Properties predicted by machine learning for real and hypothetical materials:

Q: What does ML-r²SCAN+rVV10 give for non-crystalline S44Se41Ge15 (remark: a learned potential made the glass)?
A: The Young's modulus is 11 GPa.

Task: estimate the ML-r²SCAN+U result for Sr2SiWO6 in I4/mmm.
Answer: m_e* 1.2 m_0

Q: What does ML-r²SCAN+U give for Li2CuNiMo3O12 in C2?
A: The formation energy per atom is -1.9 eV per atom.

Q: What does ML-DFT-r2SCAN give for CuMnZrSe4 in Imma?
A: The K_0 is 68 GPa.

Task: estimate the ML-HSEsol result for Be3ZnNi2O6 in Cmcm.
Answer: high-frequency dielectric constant 3.7

Q: What does ML-DFT-r2SCAN give for a (001)-oriented CdAl2Te4 surface in Pmm2?
A: The ionization potential is 5.1 eV.

Q: What does ML-r²SCAN+rVV10 with HSE06 band edges give for a Fe interstitial (Fe_i) in BiScTe3 in R3m (in the growth that favours it most) (remark: further charges may be stable)?
A: The defect formation energy E^f for a mid-gap Fermi level is 1.7 eV.

Task: estimate the ML-r²SCAN+rVV10 result for Nd2Mg3V2S8 in C2/c (at 300 K).
Answer: κ_L (isotopically pure) 2.3 W m-1 K-1